Learned estimates of DFT results for real and hypothetical materials (not calculations):

[ML-r²SCAN+rVV10] Cu(001)–MgF2(101) interface (remark: this method failed a lab check): work of separation = 0.55 J/m²
[ML-r²SCAN+rVV10 with HSE06 band edges] hexagonal BeO(11-20)/monoclinic SrBi2O4(100) stack: valence offset (film less substrate) = -1.65 eV
[ML-DFT-r2SCAN] FeGaSn in Fddd, no. 70: plasma frequency = 3.63 eV
[ML-DFT-r2SCAN] Cs2TiS3 in C2/c, (010) surface: ionization potential = 3.95 eV
[ML-r²SCAN+rVV10] KBi5O4 in P63mc, no. 186: bulk modulus = 32.3 GPa
[an ML model of a learned potential] non-crystalline SiLaYON (18.9 at.% Si, 11.5 at.% La, 6.7 at.% Y, 58.5 at.% O and 4.4 at.% N): density = 4.34 g/cm³
[ML-DFT-r2SCAN] Ge2Pt2Zn3 in C2/m, no. 12: formation energy = -0.33 eV per atom
[ML-DD-RSH-CAM with spin-orbit coupling] α-tricadmium tellurate: predicted band gap = 3.59 eV
[ML-DFT-r2SCAN] Ca4Bi2O9 in R-3c, no. 167, O–Ca antisite pair, charge: 0: energy to exchange two nearby atoms = 6.00 eV
[ML-r²SCAN+rVV10] non-crystalline phosphorus tungsten oxide (P0.86W0.14O2.57) (remark: a learned potential made the glass): density = 3.19 g/cm³
[ML-DFT-r2SCAN] Ru3W on amorphous ZrO2 (remark: a learned potential made the glass; this method failed a lab check): effective work function = 4.36 eV
[ML-DFT-r2SCAN] Ca2GdGa4PdRh in R-3m, no. 166: bulk modulus = 77 GPa
[ML-r²SCAN+rVV10] Ni(111)–single-layer ZrS3 interface: unrelaxed work of separation = 2.45 J/m²
[ML-r²SCAN with hybrid band edges] a-La0.7Au0.3O1.5/Ga2AsP (remark: a learned potential made the glass; this method failed a lab check): electron barrier = 0.92 eV
[ML-r²SCAN with HSE06's shift] non-crystalline Se-Sb-Te-Ga (23 at.% Sb, 23 at.% Te and 13 at.% Ga, balance Se) (remark: a learned potential made the glass; this method failed a lab check): predicted Tauc gap = 1.04 eV
[ML-DFT-r2SCAN] a-Fe-B-Y-Si (21 at.% B, 13 at.% Y and 8 at.% Si, balance Fe) (remark: a learned potential made the glass; the modulus is about 15% above a fully relaxed glass's): Young's modulus = 130 GPa
[ML-DFT-r2SCAN] BaTm2Se4 in Pnma, no. 62: shear modulus = 31.4 GPa
[ML-r²SCAN+rVV10 with HSE06 band edges] ZrGeTe4 in Cmc21, no. 36, Bi substituting for Te, in the growth that favours it most (remark: further charges may be stable): formation energy with Fermi level in mid gap = 0.72 eV
[ML-r²SCAN with HSE06's shift] non-crystalline Te-Si-In (15 at.% Si and 10 at.% In, balance Te) (remark: a learned potential made the glass; this method failed a lab check): predicted Tauc gap = 0.86 eV
[ML-DFT-r2SCAN] RbNbO3 (rubidium niobate) in Pc, no. 7, neutral O vacancy defect, O-rich: formation energy = 5.40 eV
[ML-DFT-r2SCAN] UCuGe in P-62m, no. 189 (remark: without LO-TO splitting): highest zone-center phonon frequency = 207 cm⁻¹
[ML-r²SCAN+rVV10 with HSE06 band edges] tetragonal SnO2(100)/cubic SrSe(100) stack: valence offset (film less substrate) = -2.50 eV
[ML-r²SCAN+rVV10 with HSE06 band edges] trigonal GeO2(10-11)/tetragonal FeF2(101) stack: valence offset (film less substrate) = -3.02 eV
[ML-r²SCAN+rVV10] tetragonal AlInAs2(100) [zincblende (110)]/FeB-type TiB(001) (remark: this method failed a lab check): work of separation = 2.47 J/m²